According to ML-DFT-r2SCAN, Au1 Ba3 S12 Se1 [P1̄] has an ionic permittivity of 4.16.